compound & space group & case & method & Ead of O using RPBE [eV] \\
\hline
CuTe & P4/nmm & (110) surface & ML-RPBE & 1.7 \\